Surrogate-model predictions

P6/mmm NbB2(10-11) on P6422 TaSi2(0001) / surrogate r²SCAN+rVV10 / work of separation 3.52 J/m2
cubic NdPt₂(111)/hexagonal Pd₂Si(0001) stack / surrogate r²SCAN+rVV10 / work of separation 3.1 J/m2
tetragonal In(110)/tetragonal BaNb₇O₉(001) stack / surrogate r²SCAN+rVV10 / work of separation 0.78 J/m2
tetragonal PdHg(101)/cubic YAg(110) stack / surrogate r²SCAN+rVV10 / work of separation 2.53 J/m2
cubic Co(111)/cubic BN(110) stack / surrogate r²SCAN+rVV10 (remark: this method failed a lab check: work of separation) / work of separation 2.05 J/m2
Ce(001) on BaO-ended BaTiO3(001) (cubic perovskite structure) / surrogate r²SCAN+rVV10 (remark: this method failed a lab check: a work of adhesion's change between two substrates) / work of separation 1.08 J/m2
R-3m NaScO2(10-14) on I-4 ZnIn2Te4(100) / surrogate r²SCAN+rVV10 / work of separation 0.24 J/m2
orthorhombic Cr₃C₂(001)/tetragonal NbIr(110) stack / surrogate r²SCAN+rVV10 / work of separation 5.74 J/m2
I4/m Zr5Te4(110) on I4/m CsAgO(110) / surrogate r²SCAN+rVV10 (remark: this method failed a lab check: work of separation) / work of separation 0.85 J/m2
Im-3m W(110) on Fm-3m Li3Sb(111) / surrogate r²SCAN+rVV10 (remark: this method failed a lab check: work of separation) / work of separation 1.66 J/m2
interface between Be(0001) and B-terminated ReB₂(0001) / surrogate r²SCAN+rVV10 (remark: this method has passed no lab check, and failed one on pairs that react) / work of separation 2.09 J/m2
Fd-3m PrMg2(111) on Pm-3m MgAg(100) / surrogate r²SCAN+rVV10 / work of separation 1.99 J/m2